Estimated by a model fitted to DFT

- YOF (space group R-3m), Na migration by the interstitial mechanism, rhombohedral, charge +1: estimated r²SCAN migration barrier 1.62 eV
- diamond cubic Si (space group #227), Zn on a lattice site complexed with the Mn interstitial: ML-predicted HSE (remark: shallow levels aren't counted) transition level below conduction band (0/-1) 0.01 eV
- beta-Si3N4 (space group P63/m), Hf on Si's site next to Zr on Si's site: estimated HSE binding energy (positive if they attract) (Fermi level at mid-gap) 0.03 eV
- ZrO2 (space group P21/c), Pd migration by the interstitial mechanism, monoclinic, charge +1: ML-predicted r²SCAN migration barrier 2.83 eV
- α-GaN, As incorporated on the N sublattice complexed with the K interstitial: surrogate HSE binding energy (positive if they attract) (As_N(0) + K_i(+1) → As_N–K_i(+1)) 0.19 eV
- anatase (O2Ti), Cl incorporated on the O sublattice complexed with La incorporated on the Ti sublattice: surrogate HSE (remark: shallow levels aren't counted) transition level above valence band (+2/0) 1.26 eV
- monoclinic HfO2 (space group #14), N interstitial complexed with the Na interstitial: estimated HSE binding energy (positive if they attract) (Fermi level at the host's own trapped hole's level) -0.19 eV
- zinc-blende CSi, F incorporated on the Si sublattice complexed with F incorporated on the Si sublattice: ML-estimated HSE binding energy (positive if they attract) (F_Si(+1) + F_Si(+1) → F_Si–F_Si(+2)) 1.67 eV
- cubic CaF2, Se incorporated on the F sublattice complexed with Ta incorporated on the Ca sublattice: ML-predicted HSE binding energy (positive if they attract) (Fermi level at the conduction band's bottom) 0.25 eV
- θ-Al2O3, Al-vacancy-assisted migration of Al-site Sb, q = -1: estimated r²SCAN migration barrier 3.12 eV
- diamond (C), Ge on a lattice site complexed with In on a lattice site: estimated HSE (remark: shallow levels aren't counted) transition level above valence band (0/-1) 3.11 eV
- cubic SZn, Li incorporated on the Zn sublattice complexed with the Fe interstitial: surrogate HSE (remark: shallow levels aren't counted) transition level above valence band (0/-1) 2.73 eV
- tetragonal rutile O2Sn, Ag incorporated on the Sn sublattice complexed with F incorporated on the O sublattice: ML-predicted HSE (remark: shallow levels aren't counted) transition level above valence band (0/-1) 1.08 eV
- zircon-type HfO4Si, Ta interstitial migration, q = +1: ML-HSE migration barrier 0.68 eV
- zinc-blende InP, F incorporated on the P sublattice complexed with Si incorporated on the In sublattice: ML-predicted HSE (remark: shallow levels aren't counted) transition level above valence band (+1/0) 1.19 eV
- ceria (CeO2) (space group #225), Si incorporated on the Ce sublattice complexed with Ti incorporated on the Ce sublattice: ML-predicted HSE binding energy (positive if they attract) (Si_Ce(+1) + Ti_Ce(+2) → Si_Ce–Ti_Ce(+3)) 0.51 eV
- ordered Hf0.5Zr0.5O2 (space group #7), Ag incorporated on the Zr sublattice complexed with Ta incorporated on the Hf sublattice, alloy in an ordered configuration: ML-predicted HSE binding energy (positive if they attract) (between neutral defects) 4.18 eV
- wurtzite AlN, antisite N on the Al sublattice complexed with a N interstitial: estimated HSE (remark: shallow levels aren't counted) transition level above valence band (0/-1) 2.81 eV
- zinc-blende AsGa (space group #216), Cu incorporated on the Ga sublattice complexed with Mg incorporated on the Ga sublattice: surrogate HSE (remark: shallow levels aren't counted) transition level above valence band (-2/-3) 0.86 eV
- hexagonal BN, W incorporated on the B sublattice complexed with the Ni interstitial: surrogate HSE binding energy (positive if they attract) (Fermi level at mid-gap) 1.93 eV
- sinoite (N2OSi2), Se incorporated on the O sublattice complexed with Y incorporated on the Si sublattice: ML-HSE (remark: shallow levels aren't counted) transition level above valence band (+3/+2) 0.57 eV
- alpha-quartz O2Si (space group #154), N incorporated on the O sublattice complexed with an O interstitial: ML-estimated HSE (remark: shallow levels aren't counted) transition level above valence band (0/-1) 3.78 eV
- β-Ga2O3 (space group C2/m), Sr on Ga's site next to interstitial O: estimated HSE binding energy (positive if they attract) (Sr_Ga(0) + O_i(+1) → Sr_Ga–O_i(+1)) 0.98 eV
- diamond-cubic Ge, Ni interstitial migration, q = +1: ML-predicted r²SCAN migration barrier 0.16 eV
- c-In2O3, Sr incorporated on the In sublattice complexed with W incorporated on the In sublattice: ML-estimated HSE binding energy (positive if they attract) (Sr_In(-1) + W_In(+3) → Sr_In–W_In(+2)) 1.32 eV
- rhombohedral LiO3Ta, O-vacancy-assisted migration of O-site S, q = +2: ML-HSE migration barrier 2.11 eV
- 2H-Se2W, Mg incorporated on the W sublattice complexed with P incorporated on the Se sublattice: surrogate HSE binding energy (positive if they attract) (Mg_W(0) + P_Se(-1) → Mg_W–P_Se(-1)) 0.6 eV
- rock-salt MgO, Fe incorporated on the Mg sublattice complexed with Na incorporated on the Mg sublattice: estimated HSE binding energy (positive if they attract) (between neutral defects) 3.67 eV
- rutile GeO2 (space group P42/mnm), Ag on Ge's site next to C on O's site: estimated HSE binding energy (positive if they attract) (Ag_Ge(-1) + C_O(+2) → Ag_Ge–C_O(+1)) 4.82 eV
- zinc-blende GaSb, Mn interstitial migration, q = +2: ML-estimated HSE migration barrier 0.64 eV
- cubic BAs (space group F-43m), Hf on B's site next to interstitial N: ML-HSE binding energy (positive if they attract) (between neutral defects) 2.19 eV
- wurtzite BeO, Ti interstitial migration, q = +4: estimated r²SCAN migration barrier 2.46 eV